Output of a DFT surrogate for possibly hypothetical materials:

Lu2BiC (space group P4/nmm, tetragonal)
functional: ML-r2SCAN+rVV10
ω_p: 4.11 eV

Fe2NiCu (space group P4/mmm, tetragonal)
functional: ML-DFT-r2SCAN
ω_p: 6.67 eV

Nd2Al5V2C5 (space group Pmma, orthorhombic)
functional: ML-DFT-r2SCAN
ω_p: 2.30 eV

MgCo2Ga3 (space group Cmcm, orthorhombic)
functional: ML-DFT-r2SCAN
ω_p: 2.92 eV